Machine-learning estimates, not calculations

Within estimated HSE06, As incorporated on the O sublattice adjacent to In incorporated on the Sr sublattice (AsO–InSr) in tetragonal SrTiO₃ (I4/mcm) (remark: shallow levels aren't counted) is found to have a (8+/6+) CTL above the VBM of 0.73 eV. Within ML-HSE06, a Be-vacancy complex (BeSi–VSi) in diamond cubic Si (remark: shallow levels aren't counted) is found to have a (−/2−) CTL above the VBM of 0.87 eV.